Estimated by a model fitted to DFT

Q: What does estimated r2SCAN+rVV10 give for a Hf₂S(0001)/Ag₂BaS₂(0001) stack (remark: this method failed a lab check: work of separation)?
A: The W_sep is 2.21 J/m2.

Task: estimate the estimated r2SCAN+rVV10 result for a Cu₃Ge(100)/YGe₃(010) stack.
Answer: W_sep 2.28 J/m2

Task: estimate the estimated r2SCAN+rVV10 result for a Ta₂Ni(110)/Mg(101̄0) stack.
Answer: W_sep 2.94 J/m2

Q: What does estimated r2SCAN+rVV10 give for 6H SiC(0001)B on P63/mmc LiO(0001)?
A: The W_sep is 4.86 J/m2.

Q: What does estimated r2SCAN+rVV10 give for a NdGaO₃(100)/ZrGeTe₄(010) stack?
A: The W_sep is 0.45 J/m2.

Q: What does estimated r2SCAN+rVV10 give for P63/mmc V2AlC(0001) on Cmcm LaRh(010)?
A: The W_sep is 2.82 J/m2.

Q: What does estimated r2SCAN+rVV10 give for a HfW₂(100)/LiOH(001) stack (remark: this method failed a lab check: work of separation)?
A: The W_sep is 1.21 J/m2.

Task: estimate the estimated r2SCAN+rVV10 result for Zn(0001)/La-ended X1 oxyorthosilicate-type La₂SiO₅(010) (remark: this method failed a lab check: a work of adhesion's change between two substrates).
Answer: W_sep 0.78 J/m2

Q: What does estimated r2SCAN+rVV10 give for Nb(110)/aluminium diboride-type ScB₂(101̄1) (remark: this method has passed no lab check, and failed one on pairs that react)?
A: The W_sep is 3.46 J/m2.

Task: estimate the estimated r2SCAN+rVV10 result for a PbSe(100)/CaSO₄(010) stack.
Answer: W_sep 0.26 J/m2

Q: What does estimated r2SCAN+rVV10 give for Cr(110)/rock salt-type KBr(110) (remark: this method failed a lab check: a work of adhesion's change between two substrates)?
A: The W_sep is 0.51 J/m2.

Task: estimate the estimated r2SCAN+rVV10 result for a CrO₂(110)/cubic SrZrO₃(110) stack (remark: this method failed a lab check: work of separation).
Answer: W_sep 1.23 J/m2